Formula	Space group	Method	Remark	Result
amorphous Ge45In12Se34Te9	-	ML-r²SCAN+rVV10	a learned potential made the glass	formation energy -0.1 eV/atom
Ca3Mg3S4O2	P1	ML-DFT-r2SCAN	without LO-TO splitting	highest zone-center phonon 551 cm⁻¹
a-SiO2–Al2O3–ZnO (57.5 mol% SiO2, 14.9 mol% Al2O3, 27.6 mol% ZnO)	-	ML-r²SCAN+rVV10	a learned potential made the glass	formation energy -2.8 eV/atom
GdNiP	P1	ML-DFT-r2SCAN	-	shear modulus 60 GPa